Properties predicted by machine learning for real and hypothetical materials (not first-principles results).

When Cs3Nd2Hf6CrSe2S14 (I4mm) is calculated with ML-r2SCAN+rVV10, the unscreened plasma frequency is 1.99 eV.